Estimates, from a fitted model

Columns: ML-estimated linear expansion coefficient [×10⁻⁶ K⁻¹]; ML-estimated shear modulus [GPa]
K$_{0.97}$Ag$_{0.03}$AlSiO$_{4}$: 11 33.6
Cu$_{2}$Ge (copper germanide): 19 40.3
SiRh$_{2}$: 11 87
Hf$_{2}$AlN (hafnium aluminum nitride): 7.4 108
ScC$_{2}$ (scandium carbide): 10 59
monoclinic SrReS$_{2}$O$_{9}$ (#4): 14 23.0
cubic Ni$_{0.16}$Mg$_{0.84}$O (nickel magnesium oxide) (#225): 12 123
Eu$_{1.99}$Fe$_{0.01}$SiO$_{5}$: 7.4 56
intermetallic Rh$_{0.23}$Ir$_{0.77}$: 6.9 205
K$_{24}$Si$_{136}$ (potassium silicide): 9 51
Mn$_{2.85}$Ca$_{0.15}$SbN$_{0.91}$: 17 55
R-3m Fe2GeS: 14 56
Nb4NiAs8: 10 83
Hf$_{3}$TlB (hafnium thallium boride): 8 78
intermetallic W$_{0.3}$V$_{0.7}$: 7.3 58
Se2AsH: 25 9.2
Fe$_{2}$N$_{0.7138}$B$_{0.0072}$O$_{0.159}$: 17 69
Pr$_{3}$Ni$_{1.98}$Fe$_{0.02}$O$_{6.95}$ (praseodymium nickel iron oxide): 12 61
manganese fluorotitanate (MnTiF$_{6}$): 20 22.3
Zn$_{2}$GeS$_{4}$: 8 26.6
Ag$_{3}$SbS$_{4}$: 10 11.7
Ce$_{2}$Ni(SeO$_{4}$)$_{2}$(TeO$_{3}$)$_{2}$: 12 32.7
intermetallic Nb$_{0.9854}$Re$_{0.0146}$: 7.4 36.2
Fe$_{3}$Si$_{3}$Au$_{2}$O$_{12}$: 7.1 49.7